Pnnm CaCl2(100) on Fm-3m SrSe(100)
functional: ML-r2SCAN+rVV10 with HSE06 band edges
valence offset (film less substrate): -3.08 eV

film of BP(110) [F$\bar{4}$3m] on Cu$_2$CdGeTe$_4$(110) [I$\bar{4}$2m]
functional: ML-r2SCAN+rVV10 with HSE06 band edges
valence offset (film less substrate): -0.47 eV

film of YInO$_3$(10$\bar{1}$0) [P6$_3$cm] on SrAs(10$\bar{1}$0) [P$\bar{6}$2m]
functional: ML-r2SCAN+rVV10 with HSE06 band edges
valence offset (film less substrate): -3.11 eV

film of BaO(100) [Fm$\bar{3}$m] on InGaAs$_2$(100) [P$\bar{4}$m2] [zincblende (110)]
functional: ML-r2SCAN+rVV10 with HSE06 band edges
valence offset (film less substrate): -1.58 eV